Machine-learning estimates, not calculations

When a P–Pd defect pair (PC–PdC) in 4H-SiC (P6_3mc) is calculated with estimated HSE, the binding energy (positive if they attract) (P_C(+1) + Pd_C(-1) → P_C–Pd_C(0)) is 0.41 eV. When an O–Re defect pair (ON–ReGa) in hexagonal GaN is calculated with ML-predicted HSE, the binding energy (positive if they attract) (O_N(+1) + Re_Ga(0) → O_N–Re_Ga(+1)) is 0.23 eV. We ran surrogate HSE on a vacancy–Cu defect pair (Vac_Hf–Cu_i) in monoclinic HfO2 (P2_1/c) and found that its binding energy (positive if they attract) (v_Hf(0) + Cu_i(+2) → v_Hf–Cu_i(+2)) is 1.86 eV. We ran surrogate HSE on an Ag–Sr defect pair (AgZr–SrZr) in baddeleyite (ZrO2) and found that its binding energy (positive if they attract) (Fermi level at the host's own trapped hole's level) is 0.4 eV. When a Ca–F defect pair (Ca_In–F_i) in bixbyite In2O3 (Ia-3) is calculated with ML-estimated HSE, the binding energy (positive if they attract) (Ca_In(0) + F_i(0) → Ca_In–F_i(0)) is 0.84 eV. We ran ML-HSE on Mn on Ga's site next to interstitial Na in InGaZnO4 (P2/m) (an ordered alloy) and found that its binding energy (positive if they attract) (Fermi level at the valence band's top) is -0.61 eV. When Cd on Al's site next to Ga on Al's site in alpha-Al2O3 (R-3c) is calculated with estimated HSE, the binding energy (positive if they attract) (Cd_Al(-1) + Ga_Al(-2) → Cd_Al–Ga_Al(-3)) is -0.61 eV. We ran ML-HSE on Ge on Zr's site next to Sr on Hf's site in HfZrO4 (Pc) (an ordered alloy) and found that its binding energy (positive if they attract) (Ge_Zr(0) + Sr_Hf(0) → Ge_Zr–Sr_Hf(0)) is 1.02 eV. We ran surrogate HSE on a Fe–Sn defect pair (FeSi–SnSi) in quartz (SiO2) (P3_221) and found that its binding energy (positive if they attract) (Fe_Si(-1) + Sn_Si(0) → Fe_Si–Sn_Si(-1)) is 0.03 eV. When a defect pair of Ti replacing W and the vanadium interstitial in 2H-WS2 (P6_3/mmc) is calculated with estimated HSE, the binding energy (positive if they attract) (Ti_W(-2) + vanadium_i(+1) → Ti_W–vanadium_i(-1)) is 1.43 eV. When a Ba–Te defect pair (BaGa–TeAs) in zincblende GaAs is calculated with ML-HSE, the binding energy (positive if they attract) (Ba_Ga(-1) + Te_As(+1) → Ba_Ga–Te_As(0)) is 0.45 eV. When Cl on O's site next to Se on O's site in MgO (Fm-3m) is calculated with ML-estimated HSE, the binding energy (positive if they attract) (Cl_O(+1) + Se_O(+2) → Cl_O–Se_O(+3)) is -0.33 eV. We ran ML-predicted HSE on As on Si's site next to interstitial Mn in diamond cubic Si (Fd-3m) and found that its binding energy (positive if they attract) (between neutral defects) is 0.36 eV. We ran ML-estimated HSE on a C–N defect pair (CO–NO) in wurtzite ZnO (P6_3mc) and found that its binding energy (positive if they attract) (C_O(0) + N_O(-1) → C_O–N_O(-1)) is 0.46 eV. We ran ML-estimated HSE on Ge on C's site next to interstitial Cu in C (Fd-3m) and found that its binding energy (positive if they attract) (Ge_C(0) + Cu_i(+1) → Ge_C–Cu_i(+1)) is -0.01 eV. We ran ML-HSE on a N–Co defect pair (N_O–Co_i) in zircon-type ZrSiO4 and found that its binding energy (positive if they attract) (N_O(0) + Co_i(+2) → N_O–Co_i(+2)) is 1.13 eV. We ran ML-predicted HSE on Al on Ti's site next to interstitial Cu in rutile TiO2 (P42/mnm) and found that its binding energy (positive if they attract) (Al_Ti(-1) + Cu_i(+2) → Al_Ti–Cu_i(+1)) is 0.41 eV. We ran estimated HSE on a P–vacancy defect pair (PAl–VN) in wurtzite AlN and found that its binding energy (positive if they attract) (P_Al(+2) + v_N(+1) → P_Al–v_N(+3)) is -0.95 eV. We ran ML-HSE on C on Zn's site next to a vacancy of Zn in zinc-blende ZnS (F-43m) and found that its binding energy (positive if they attract) (Fermi level at the conduction band's bottom) is -0.59 eV. When a B–O defect pair (BGe–OGe) in zincblende Si0.5Ge0.5 (alloy with ordered site occupancy) is calculated with surrogate HSE, the binding energy (positive if they attract) (B_Ge(-1) + O_Ge(0) → B_Ge–O_Ge(-1)) is 0.14 eV. We ran surrogate HSE on B on Sn's site next to Sc on Sn's site in rutile SnO2 (P42/mnm) and found that its binding energy (positive if they attract) (between neutral defects) is 1.2 eV. We ran surrogate HSE on a B–F defect pair (B_Ge–F_i) in diamond-cubic Ge (Fd-3m) and found that its binding energy (positive if they attract) (B_Ge(-1) + F_i(-1) → B_Ge–F_i(-2)) is -0.2 eV. We ran surrogate HSE on an Y–C defect pair (Y_La–C_i) in hexagonal La2O3 (P-3m1) and found that its binding energy (positive if they attract) (Y_La(0) + C_i(-2) → Y_La–C_i(-2)) is 0.33 eV. We ran ML-estimated HSE on an In–F defect pair (In_Sr–F_i) in tetragonal SrTiO3 and found that its binding energy (positive if they attract) (In_Sr(+1) + F_i(0) → In_Sr–F_i(+1)) is 0.15 eV. We ran surrogate HSE on I on Se's site next to interstitial Cl in 2H-WSe2 (P63/mmc) and found that its binding energy (positive if they attract) (I_Se(+1) + Cl_i(-1) → I_Se–Cl_i(0)) is 0.52 eV. When a Se–C defect pair (Se_N–C_i) in hexagonal BN is calculated with ML-estimated HSE, the binding energy (positive if they attract) (Fermi level at the conduction band's bottom) is 2.88 eV. When a C–Si defect pair (CS–SiS) in 2H-MoS2 (P6_3/mmc) is calculated with ML-HSE, the binding energy (positive if they attract) (C_S(-1) + Si_S(0) → C_S–Si_S(-1)) is 1.17 eV. We ran ML-estimated HSE on a Mo–N defect pair (MoCa–NF) in α-CaF2 and found that its binding energy (positive if they attract) (Mo_Ca(-1) + N_F(-2) → Mo_Ca–N_F(-3)) is -0.01 eV. We ran surrogate HSE on an Y–H defect pair (Y_Cu–H_i) in cuprite (Cu2O) and found that its binding energy (positive if they attract) (Fermi level at the valence band's top) is -0.72 eV. We ran estimated HSE on a C–Y defect pair (CO–YGe) in quartz-type GeO2 and found that its binding energy (positive if they attract) (C_O(-1) + Y_Ge(-1) → C_O–Y_Ge(-2)) is -0.77 eV. When a Ta–Zn defect pair (TaSc–ZnSc) in bixbyite Sc2O3 is calculated with surrogate HSE, the binding energy (positive if they attract) (Ta_Sc(-2) + Zn_Sc(-1) → Ta_Sc–Zn_Sc(-3)) is 0.22 eV. When a Si–Li defect pair (Si_As–Li_i) in zincblende BAs is calculated with surrogate HSE, the binding energy (positive if they attract) (Si_As(-1) + Li_i(+1) → Si_As–Li_i(0)) is 0.65 eV.